Rough figures, taken from calculations and perturbed at random

| formula | symmetry | system | method | remark | result |
|---|---|---|---|---|---|
| InGaZnO4 | P2/m | N on O's site next to a vacancy of Zn, an ordered alloy | approximate DFT-HSE06 | N_O–v_Zn can rearrange into a lower defect | pairing energy (Fermi energy at the conduction band edge, > 0 is attractive) -1.05 eV |
| monoclinic Ga2O3 | - | N_O-N_O complex | approximate DFT-HSE06 | - | pairing energy (N_O[+1] + N_O[+2] -> (N_O–N_O)[+3], > 0 is attractive) 3.1 eV |
| 4H-SiC | - | H_i-O_i complex | approximate DFT-HSE06 | - | pairing energy (neutral defects, > 0 is attractive) 1.33 eV |
| monoclinic HfO2 | P21/c | S_O-F_i complex | approximate DFT-HSE06 | S_O–F_i can rearrange into a lower defect; the host may rearrange around F_i(0); F_i can rearrange into a lower defect | pairing energy (neutral defects, > 0 is attractive) 1.2 eV |
| wurtzite AlN | P63mc | Ti_Al-Zr_Al complex | approximate DFT-HSE06 | - | pairing energy (Ti_Al[0] + Zr_Al[0] -> (Ti_Al–Zr_Al)[0], > 0 is attractive) 0.6 eV |
| diamond-cubic Ge | - | F_i-F_i complex | approximate DFT-HSE06 | - | pairing energy (Fermi energy at the valence band edge, > 0 is attractive) 0.57 eV |
| monoclinic ZrO2 | P21/c | Hf_Zr-O_i complex | approximate DFT-HSE06 | - | pairing energy (Hf_Zr[0] + O_i[0] -> (Hf_Zr–O_i)[0], > 0 is attractive) 0.27 eV |
| wurtzite GaN | P63mc | Mn on Ga's site next to Sn on Ga's site | approximate DFT-HSE06 | - | pairing energy (Fermi energy at the valence band edge, > 0 is attractive) -0.77 eV |
| sapphire (Al2O3) | - | F_O-Hf_Al complex | approximate DFT-HSE06 | - | pairing energy (F_O[+1] + Hf_Al[+1] -> (F_O–Hf_Al)[+2], > 0 is attractive) -0.33 eV |
| beta-Si3N4 | - | C_N-C_N complex | approximate DFT-HSE06 | - | pairing energy (C_N[−1] + C_N[−1] -> (C_N–C_N)[−2], > 0 is attractive) -0.55 eV |